Values estimated by a neural network for possibly hypothetical materials (not calculations)

[ML-r²SCAN with HSE06 band edges] SrAgP (space group P63/mmc), S on P's site (remark: further charges may be stable): (0/+) level relative to the valence band maximum = 0.9 eV
[ML-r²SCAN+rVV10 with HSE06 band edges] C₅H₅AgFN₃O₃ (space group P2₁2₁2, No. 18), vacant N site (remark: further charges may be stable): (0/+) level relative to the valence band maximum = 0.9 eV
[ML-r²SCAN with HSE06 band edges] Ca₃ZrSi₂O₉ (space group P2₁/c, No. 14), substitutional F impurity at the O site (remark: further charges may be stable): (0/+) level relative to the valence band maximum = 5.3 eV
[ML-hybrid DFT (HSE06)] LaCuS₂ (space group P2₁/c, No. 14), substitutional Mg impurity at the Cu site (remark: further charges may be stable): (0/+) level relative to the valence band maximum = 2.2 eV
[ML-r²SCAN+rVV10 with HSE06 band edges] ordered Hg₀.₂₅Zn₀.₇₅Te (space group P-4m2, No. 115), Te on the Hg site (remark: further charges may be stable): (0/+) level relative to the valence band maximum = 0.3 eV
[ML-r²SCAN with HSE06 band edges] LiGaW₂O₈ (space group P2/c, No. 13), substitutional N impurity at the O site (remark: further charges may be stable): (0/+) level relative to the valence band maximum = 1.7 eV
[ML-r²SCAN with HSE06 band edges] La2ScAlO6 (space group P21/c), Zr on La's site (remark: further charges may be stable): (0/+) level relative to the valence band maximum = 5.0 eV
[ML-hybrid DFT (HSE06)] CuInO2 (space group R-3m), Bi on Cu's site (remark: further charges may be stable): (0/+) level relative to the valence band maximum = 1.4 eV
[ML-r²SCAN with HSE06 band edges] Ag₂InAlO₄ (space group P-3m1, No. 164), substitutional Bi impurity at the In site (remark: further charges may be stable): (0/+) level relative to the valence band maximum = 1.2 eV
[ML-r²SCAN+rVV10 with HSE06 band edges] MoW2S6 (space group P63/mmc), Mo on S's site (remark: further charges may be stable): (0/+) level relative to the valence band maximum = 0.5 eV
[ML-hybrid DFT (HSE06)] gallium arsenide (space group P6₃mc, No. 186), substitutional Hf impurity at the As site (remark: further charges may be stable): (0/+) level relative to the valence band maximum = 0.3 eV
[ML-hybrid DFT (HSE06)] double perovskite La₂MgPtO₆, Pt on the La site (remark: further charges may be stable): (0/+) level relative to the valence band maximum = 1.1 eV
[ML-r²SCAN+rVV10 with HSE06 band edges] Cd3TeS2 (space group Fdd2), Dy on Cd's site (remark: further charges may be stable; 4f levels left out): (0/+) level relative to the valence band maximum = 1.6 eV
[ML-hybrid DFT (HSE06)] SrCuScSe₃ (space group P2₁/m, No. 11), substitutional Pm impurity at the Sr site (remark: further charges may be stable; 4f levels left out): (0/+) level relative to the valence band maximum = 1.3 eV
[ML-hybrid DFT (HSE06)] ordered Na₁.₅Li₀.₅O (space group P3₂21, No. 154), O self-interstitial (remark: further charges may be stable): (0/+) level relative to the valence band maximum = 0.4 eV
[ML-r²SCAN with HSE06 band edges] bismuth(III) oxide (space group P1, No. 1), substitutional F impurity at the O site (remark: further charges may be stable): (0/+) level relative to the valence band maximum = 2.8 eV
[ML-hybrid DFT (HSE06)] nickel(II) titanate (space group R-3, No. 148), Ti self-interstitial (remark: further charges may be stable): (0/+) level relative to the valence band maximum = 3.9 eV
[ML-r²SCAN with HSE06 band edges] Au₂MgSiTeSe₃ (space group Cm, No. 8), substitutional Co impurity at the Mg site (remark: further charges may be stable): (0/+) level relative to the valence band maximum = 0.0 eV
[ML-r²SCAN with HSE06 band edges] SnPb₂O₄ (space group C2/m, No. 12), vacant O site (remark: further charges may be stable): (0/+) level relative to the valence band maximum = 1.7 eV
[ML-hybrid DFT (HSE06)] ErBi₂O₄F (space group P4/mmm, No. 123), vacant F site (remark: further charges may be stable; 4f levels left out): (0/+) level relative to the valence band maximum = 2.4 eV
[ML-DD-RSH-CAM] C₁₂H₁₆Cl₂N₂O (space group P-1, No. 2), vacant N site (remark: further charges may be stable): (0/+) level relative to the valence band maximum = 2.2 eV
[ML-DD-RSH-CAM] AuGeNbO5 (space group Pca21), Ge on Au's site (remark: further charges may be stable): (0/+) level relative to the valence band maximum = 2.5 eV
[ML-hybrid DFT (HSE06)] alpha-hafnium molybdate, substitutional Nb impurity at the Hf site (remark: further charges may be stable): (0/+) level relative to the valence band maximum = 3.6 eV
[ML-hybrid DFT (HSE06)] lanthanum yttrium oxide (space group Pnma, No. 62), La on the Y site (remark: further charges may be stable): (0/+) level relative to the valence band maximum = 0.6 eV